Pn-3m Cu2O(110) on Fm-3m TiN(100)
functional: ML-r2SCAN+rVV10
remark: this method failed a lab check
interface separation energy: 1.9 J/m2

NdMg2(100)/AuSn4(010) interface
functional: ML-r2SCAN+rVV10
remark: this method failed a lab check
interface separation energy: 2.1 J/m2

Pm-3m SrHg(111) on Pnma NiSi(111)
functional: ML-r2SCAN+rVV10
remark: this method failed a lab check
interface separation energy: 2.2 J/m2

Zr5Al3C(10-10)/rhombohedral LaAlO3(0001) interface
functional: ML-r2SCAN+rVV10
remark: this method failed a lab check
interface separation energy: 1.5 J/m2

F-43m SiC(110) on Fmmm Cs2P3(001), fit 3
functional: ML-r2SCAN+rVV10
remark: this method failed a lab check
interface separation energy: 0.4 J/m2

Pmn21 AgCd2GaS4(010) on Cmcm Ta3N5(023)
functional: ML-r2SCAN+rVV10
remark: this method failed a lab check
interface separation energy: 0.9 J/m2

SrSn(010)/ilmenite-type CaSnO3(0001) interface
functional: ML-r2SCAN+rVV10
remark: this method failed a lab check
interface separation energy: 1.0 J/m2

Fm-3m ZrO2(110) on Ia-3 Sc2O3(110)
functional: ML-r2SCAN+rVV10
remark: this method failed a lab check
interface separation energy: 3.3 J/m2

NdSF(001)/cubic TaN(100) interface
functional: ML-r2SCAN+rVV10
remark: this method failed a lab check
interface separation energy: 1.2 J/m2

NdTe(100)/Ta(110) interface
functional: ML-r2SCAN+rVV10
remark: this method failed a lab check
interface separation energy: 2.0 J/m2

Sn(110)/TaB(111) interface
functional: ML-r2SCAN+rVV10
remark: this method failed a lab check
interface separation energy: 2.4 J/m2

I-42d AgGaS2(101) on Im-3m Mo(100), fit 3
functional: ML-r2SCAN+rVV10
remark: this method failed a lab check
interface separation energy: 2.8 J/m2

hexagonal Co(0001)/SiGe(110) interface
functional: ML-r2SCAN+rVV10
remark: this method failed a lab check
interface separation energy: 3.2 J/m2

Au(100)/GdTaO4(001) interface, lattice match 2
functional: ML-r2SCAN+rVV10
remark: this method failed a lab check
interface separation energy: 0.7 J/m2

WN(10-12)/GaSb(110) interface, lattice match 2
functional: ML-r2SCAN+rVV10
remark: this method failed a lab check
interface separation energy: 2.5 J/m2

Au(111)/RbHoS2(0001) interface
functional: ML-r2SCAN+rVV10
remark: this method failed a lab check
interface separation energy: 0.4 J/m2

Pm-3m ZrIr3(111) on Fd-3m YIr2(111)
functional: ML-r2SCAN+rVV10
remark: this method failed a lab check
interface separation energy: 4.7 J/m2

Ni2Si(001)/AlInP2(100) [zincblende (110)] interface
functional: ML-r2SCAN+rVV10
remark: this method failed a lab check
interface separation energy: 2.2 J/m2

cubic ZnS(100)/Cu2O(111) interface
functional: ML-r2SCAN+rVV10
remark: this method failed a lab check
interface separation energy: 1.3 J/m2

HfS3(001)/Ta2O5(110) interface
functional: ML-r2SCAN+rVV10
remark: this method failed a lab check
interface separation energy: 0.4 J/m2

Pd4Se(001)/Nb3Te(100) interface, lattice match 3
functional: ML-r2SCAN+rVV10
remark: this method failed a lab check
interface separation energy: 4.4 J/m2

Th(111)/SrPd5(10-10) interface
functional: ML-r2SCAN+rVV10
remark: this method failed a lab check
interface separation energy: 4.6 J/m2

P63mc BeO(10-10) on Cmce KO(110)
functional: ML-r2SCAN+rVV10
remark: this method failed a lab check
interface separation energy: 0.9 J/m2

Fm-3m BaF2(110) on P42/n Ag4SiO4(110)
functional: ML-r2SCAN+rVV10
remark: this method failed a lab check
interface separation energy: 0.7 J/m2

c-BN(110)/ScTaO4(110) interface
functional: ML-r2SCAN+rVV10
remark: this method failed a lab check
interface separation energy: 1.6 J/m2

Pm-3m Fe4N(100) on Pn-3m Cu2O(111)
functional: ML-r2SCAN+rVV10
remark: this method failed a lab check
interface separation energy: 3.1 J/m2

FeNi3(110)/WS2(0001) interface, lattice match 2
functional: ML-r2SCAN+rVV10
remark: this method failed a lab check
interface separation energy: 1.4 J/m2

F-43m GaSb(110) on Fm-3m BaTe(100)
functional: ML-r2SCAN+rVV10
remark: this method failed a lab check
interface separation energy: 0.3 J/m2

Im-3m Na(100) on Pca21 ZrO2(100)
functional: ML-r2SCAN+rVV10
remark: this method failed a lab check
interface separation energy: 0.7 J/m2

CaGa4O7(20-1)/AlNbO4(001) interface
functional: ML-r2SCAN+rVV10
remark: this method failed a lab check
interface separation energy: 1.3 J/m2

TaSb2(10-1)/TaN(11-20) [P-6m2] interface, lattice match 2
functional: ML-r2SCAN+rVV10
remark: this method failed a lab check
interface separation energy: 1.9 J/m2

BaMg2As2(0001)/hexagonal CdS(11-20) interface
functional: ML-r2SCAN+rVV10
remark: this method failed a lab check
interface separation energy: 0.8 J/m2